Surrogate-model predictions

At the ML-r²SCAN+rVV10 level, a tetragonal Ti5Si4(100)/rhombohedral Th3N4(0001) junction (remark: this method failed a lab check: work of separation) shows a separation work of 2.43 J/m².
According to ML-r²SCAN+rVV10, a fcc Cu(111)/CsCl-type NdHg(110) junction has a separation work of 2.36 J/m².
According to ML-r²SCAN+rVV10, an orthorhombic Zr2Se(110)/orthorhombic Sr2PdO3(001) junction (remark: this method failed a lab check: work of separation) has a separation work of 2.12 J/m².
According to ML-r²SCAN+rVV10, a cubic Rb2SnCl6(110)/rhombohedral Sb2TeSe2(0001) junction has a separation work of 0.19 J/m².
According to ML-r²SCAN+rVV10, Im-3m W(111) on Fm-3m LaTe(100) has a separation work of 1.91 J/m².
According to ML-r²SCAN+rVV10, a cubic Cu3Au(110)/cubic HoTl(110) junction has a separation work of 2.88 J/m².
At the ML-r²SCAN+rVV10 level, Cu(001) deposited on Sn-terminated CaSnO3(010) (remark: this method failed a lab check: a work of adhesion's change between two substrates) shows an ideal work of separation (W_sep) of 1.71 J/m².
At the ML-r²SCAN+rVV10 level, a tetragonal BPO4(100)/cubic KCl(100) junction shows a separation work of 0.21 J/m².
At the ML-r²SCAN+rVV10 level, a fcc Pd(100)/ZrSi2-type HfGe2(021) junction shows a separation work of 3.68 J/m².
At the ML-r²SCAN+rVV10 level, a trigonal Te(10-10)/tetragonal SrS2(001) junction shows a separation work of 0.28 J/m².
At the ML-r²SCAN+rVV10 level, a tetragonal MnIr(110)/rhombohedral RbHoS2(10-14) junction (remark: this method failed a lab check: work of separation) shows a separation work of 1.59 J/m².
According to ML-r²SCAN+rVV10, an orthorhombic Ca3SiO(100)/trigonal SnSe2(0001) junction has a separation work of 1.29 J/m².